This document contains no calculations or measurements, only machine-learned estimates of what each named method would give. Some random noise has been added.

The short answer is that the ML-estimated r2SCAN work of separation for NiAl(110)/NiSi(111) (MnP structure) with H at 1/4 monolayer coverage between film and substrate (remark: not checked against measurements) is 2.13 J/m2.
Q: What is the ML-estimated r2SCAN+rVV10 relaxed separation work for the Ni(111)/NiGe(210) (MnP structure) interface with Mg at a dose of 6.0e14 cm^-2 (remark: this method has passed no lab check, and failed one on pairs that react)? A: about 2.9 J/m².
The film-substrate work of separation (including relaxation, with the impurity remaining on the surface where it is more stable) for the Ta(110)/rhombohedral oxyfluoride-type YOF(0001) junction incorporating Mg at a dose of 6.4e14 cm^-2 (remark: not checked against measurements), according to ML-estimated r2SCAN, is 0.87 J/m².
According to ML-estimated r2SCAN+rVV10, the relaxed separation work for a film of Cr(110) on HfO2(-111) (baddeleyite structure) with 12.6 atoms/nm² of O at the interface (remark: this method failed a lab check: a work of adhesion's change between two substrates) equals about 1.2 J/m2.
Method: ML-estimated r2SCAN+rVV10; property: interfacial work of separation; structure: Pd(111) deposited over a sheet density of 8.2e14 Si atoms per cm² on Mo2C(111) (ζ-Fe2N structure) (remark: this method has passed no lab check, and failed one on pairs that react); value: 3.2 J/m².
With ML-estimated r2SCAN+rVV10, the relaxed separation work for the Ir(111)/ZrO2(111) (baddeleyite structure) interface after the addition of 8.1e14 atoms/cm² of H (remark: this method failed a lab check: a work of adhesion's change between two substrates) is 0.66 J/m2.
Estimated relaxed work of adhesion for Ir(111) deposited over N at a dose of 3.4e14 cm^-2 on Ta2C(0001) (anti-CdI2 structure) (remark: not checked against measurements) (ML-estimated r2SCAN): 3.7 J/m2.
In this work, the relaxed work of adhesion for Mg(0001) deposited over Cr impurities at 3.9e14 cm⁻² on anti-rutile-type Ti2N(111) (remark: not checked against measurements) at the ML-estimated r2SCAN level is 2.15 J/m2.
ML-estimated r2SCAN predicts the relaxed work of separation (impurity left on the energetically preferred surface) for CuPd(110) deposited over an amount of S equivalent to 3/4 ML on delafossite-type PdCoO2(01-12) (remark: not checked against measurements) to be 0.7 J/m².
The value we adopt for the ML-estimated r2SCAN work of adhesion (energy per area to part the interface into relaxed surfaces, leaving the impurity where the energy is lower) of In2O3(110) (bixbyite structure) covered first with an amount of B equivalent to 0.56 ML and then with Au(001) (remark: not checked against measurements) is about 1.0 J/m².
Here the relaxed adhesion energy (work per area to split the interface, minimized over which surface keeps the impurity) for Cu(111) in contact with B-ended aluminium diboride-type NbB2(0001) across an interface containing 5.3e14 atoms/cm² of S (remark: not checked against measurements) is given by ML-estimated r2SCAN as 0.5 J/m².
For the interface between NiAl(110) and Si-ended 312 MAX-type Ti3SiC2(0001) containing 4.5e14 atoms/cm² of H (remark: not checked against measurements), the work of separation (relaxed, with the impurity staying on whichever surface gives the lower energy) at the ML-estimated r2SCAN level of theory is 1.6 J/m².
The ML-estimated r2SCAN+rVV10 work of separation for the TiN(001)/Ti-ended Ti3AlC2(0001) (312 MAX structure) stack with a sheet density of 2.1e14 H atoms per cm² between the layers (remark: this method has passed no lab check, and failed one on pairs that react) is 2.6 J/m2.
For Ni(001) bonded to N-ended TaN(11-21) (ε-TaN structure) with N at a dose of 6.7e14 cm^-2 in between (remark: not checked against measurements), the interfacial work of separation at the ML-estimated r2SCAN level of theory is about 1.4 J/m².
At the ML-estimated r2SCAN+rVV10 level, the relaxed work of separation for Ti(0001) on HfC(001) (rock salt structure) with S at a coverage of 0.40 ML trapped beneath the film (remark: this method has passed no lab check, and failed one on pairs that react) is 1.63 J/m².
